Estimates, from a fitted model

compound | ML-estimated volume per atom [Å^3]
ErP2Sc2: 20.3
Rb3GaMo4S15: 26.4
Zn4Ho14O23: 13.39
Na2SnCdSe4: 27.2
H2C5ClOF: 12.42
ZrGeAu: 17.96
C5F7AsO5N2: 13.59
Y3Ge2: 24.7
Ce3As6H8C5O20: 12.96
EuAlYb: 30.9
orthorhombic SrYb2Te4 (Pnma): 33.2
EuNb6Bi2: 20.6
Nd2V6Co3B2O24: 12.24
ordered BaZn3.5Hg1.5O7: 14.36
Na2FeC5N6O: 16.44
NaK2Se6: 29.3
Sm2P3Ga (P21/c): 22.2
B6BrH5Se: 12.66
monoclinic Cu2H4C4S3N6O4 (P21/c): 13.11
BaCdGeS4: 26.2
K9RhW6O24: 16.81
Rb2Tl7H5O14: 13.62
GaC3NSeOCl5: 23.0
Sm2MnTe5I2O13: 18.03